Surrogate-model predictions

[ML-HSE06] fluorite CaF2, P-on-Ca substitution next to Zr at a site normally held by Ca (remark: shallow levels aren't counted): transition level below conduction band (+1/0) = 2.84 eV
[estimated HSE06] wurtzite AlN, scandium at an aluminum site next to tellurium at a nitrogen site: binding energy when E_F lies at the valence band's top = 0.64 eV
[surrogate HSE06] beta-Si3N4 in P63/m, one Na atom in place of a host Si atom paired with Sn occupying one Si site at nearest-neighbour distance: binding energy (attraction positive) for Na_Si(0) + Sn_Si(0) → Na_Si–Sn_Si(0) = 0.34 eV
[ML-predicted HSE06] zinc-blende SiC, interstitial Cu next to interstitial N (remark: shallow levels aren't counted): thermodynamic +1/0 level above the valence band = 0.91 eV
[estimated HSE06] α-Al2O3, As_O-Be_Al pair (remark: shallow levels aren't counted): ε(+1/0) − E_V = 2.51 eV
[surrogate HSE06] HfZrO4 in Pc, complex of the Be-on-Hf substitution and Sr at a site normally held by Hf at nearest-neighbour separation, an ordered alloy: neutral-state association energy = 2.07 eV
[surrogate HSE06] wurtzite GaN, Si replacing a N atom beside Se substituting for N: energy lowering upon pairing, Se_N(+1) + Si_N(-1) → Se_N–Si_N(0) = 0.47 eV
[ML-HSE06] wurtzite ZnO, Si substituting for Zn directly beside interstitial Li: binding energy for E_F pinned at the valence band's top = -1.03 eV
[surrogate HSE06] monoclinic HfO2, As atom occupying a Hf site next to a Ta atom occupying a Hf site: binding energy of the complex formed via As_Hf(-3) + Ta_Hf(0) → As_Hf–Ta_Hf(-3) = 0.36 eV
[ML-predicted HSE06] zinc-blende BAs, complex of substitutional hafnium on the boron sublattice and an extra, interstitial carbon atom: binding energy (positive if they attract) (between neutral defects) = 0.5 eV
[ML-predicted HSE06] Cu2O in Pn-3m, extra N atom between lattice sites as a nearest neighbour of Si on the Cu sublattice: neutral binding energy = 2.06 eV
[surrogate HSE06] rutile GeO2, nearest-neighbor pair of a nitrogen interstitial and manganese substituting for germanium (remark: shallow levels aren't counted): E(+3/+2) − E_VBM = 0.36 eV